a-Sc–Mg–Y–O–N (28.3 at.% Sc, 7.9 at.% Mg, 7.9 at.% Y, 43 at.% O and 12.8 at.% N); ML-r²SCAN+rVV10 (remark: a learned potential made the glass); Young's modulus: 131 GPa
Ga₀.₁₂₅Al₀.₈₇₅P/In₀.₂₅Al₀.₃₁₂₅Ga₀.₄₃₇₅As₀.₀₆₂₅P₀.₉₃₇₅ heterojunction (substrate: ZnS₀.₉₃₇₅Se₀.₀₆₂₅(001)); ML-HSE06 + SOC (remark: this method failed a lab check); hole barrier from the first layer into the second: -0.52 eV
γ-calcium sulphate (P6₂22), Ca self-interstitial (Caᵢ), growth conditions giving the lowest defect formation energy; ML-r²SCAN with HSE06 band edges (remark: further charges may be stable); formation energy with Fermi level in mid gap: 3.44 eV
TiP2 (P4/nmm), (113) surface; ML-RPBE; adsorption energy of H by RPBE: -0.06 eV
LaSi₄Pd₆Au₂ (P-31m); ML-r²SCAN; bulk modulus: 145 GPa
BiGaSeS₂ (R3); ML-r²SCAN+rVV10 (remark: without LO-TO splitting); top optical phonon: 337 cm⁻¹
amorphous Mo60P40 oxide; ML-r²SCAN (remark: a learned potential made the glass); static dielectric constant: 9.8
CsAuCl₃(100) (I4/mmm) grown on germanium dioxide (101) (P4₂/mnm); ML-r²SCAN+rVV10 with HSE06 band edges; valence offset (film less substrate): 1.83 eV
a-ZrTeS (atomic ratio Zr:Te:S = 49:27:24); ML-r²SCAN+rVV10 (remark: a learned potential made the glass); Young's modulus: 69 GPa
Sc₄C₃ (I-43d); ML-r²SCAN; electronic permittivity by r2SCAN: 16.0
NbSn2 on Cd2SeTe(001); ML-r²SCAN; interface energy: 0.69 J/m²
crystalline Pt₃Hf/a-Al₂O₃ interface, with 7 O/nm² at the interface; ML-r²SCAN (remark: a learned potential made the glass); unrelaxed work of separation: 3.21 J/m²